Rough figures, taken from calculations and perturbed at random

compound	symmetry	case	method	remark	result
4H-SiC	-	F_i-O_i pair	approximate HSE06	-	transition level below conduction band (+1/-1) 1.86 eV
CuAu-type InGaAs2	-	complex of a Sn atom occupying an In site and a H atom at an interstitial site, an ordered alloy	approximate HSE06	-	binding energy (positive if they attract) (between neutral defects) -0.01 eV
α-Al2O3	-	Ge on Al's site next to Si on Al's site	approximate HSE06	-	location of ε(+2/0) above the valence band edge 5.27 eV
quartz-type GeO2	-	Cu_int^+2, unpaired electrons: 1	approximate r2SCAN	-	rate-limiting migration barrier (along [0 0 1]) 0.27 eV
zinc-blende InP	F-43m	Si_In-V_In complex	approximate HSE06	Si_In–v_In can rearrange into a lower defect; v_In can rearrange into a lower defect	pair binding energy at total charge -2 0.28 eV
β-Si3N4	-	C-on-N substitution adjacent to substitutional Mg on the Si site	approximate HSE06	C_N–Mg_Si can rearrange into a lower defect	transition level above valence band (-2/-3) 3.46 eV
zinc-blende GaP	-	Cd_Ga-O_P complex	approximate HSE06	-	energy of the 0/-2 transition above the valence band top 2.03 eV
wurtzite GaN	-	first-neighbour pair formed by B occupying one Ga site and an empty Ga lattice site	approximate HSE06	B_Ga–v_Ga can rearrange into a lower defect	position of the +1/0 level above the VBM 0.88 eV
zinc-blende AlAs	-	C occupying one As site paired with a vacant As site at nearest-neighbour distance	approximate HSE06	-	stabilization energy of the pair in C_As(-1) + v_As(-1) → C_As–v_As(-2) 0.23 eV
GaSb	F-43m	-3 state of the Y_Ga-V_Ga pair, zinc-blende	approximate r2SCAN	The lowest form's or the saddle's largest moves, in the smaller cell and then in HSE06, add up to over 0.8 Å, so HSE06's value is less sure	rate-limiting migration barrier (in all three dimensions) 2.23 eV
monoclinic HfO2	-	Ca_Hf-Ta_Hf pair	approximate HSE06	-	binding energy of the -2 complex 0.17 eV
rutile SnO2	-	Ru(i)^+3, unpaired electrons: 1	approximate HSE06	r2SCAN's barrier changed by -0.32 eV from the smaller supercell to the larger, so it may not be converged in the cell's size; If the spin changes on the way, to 3 unpaired electrons, the barrier in r2SCAN could be as low as 1.95 eV; If the spin changes on the way, to 3 unpaired electrons, the barrier in HSE06 could be as low as 2.03 eV	activation energy for migration (along [1 -1 0]) 2.44 eV